Estimated by a model fitted to DFT

ML-r²SCAN+rVV10 gives orthorhombic TiGe2(010)/trigonal CaCd2As2(0001) (remark: this method failed a lab check: work of separation) a W_sep of 0.93 J/m^2.
ML-r²SCAN+rVV10 gives Fm-3m Au(110) on P63/mmc MgMoN2(0001) (remark: this method failed a lab check: work of separation) a W_sep of 2.37 J/m^2.
ML-r²SCAN+rVV10 predicts that Ca(111) on ZrO2(101) (tetragonal zirconia structure) (remark: this method failed a lab check: a work of adhesion's change between two substrates) has a W_sep of 1.07 J/m^2.
ML-r²SCAN+rVV10 gives tetragonal Ta5Si3(211)/cubic RbI(100) (remark: this method failed a lab check: work of separation) a W_sep of 0.5 J/m^2.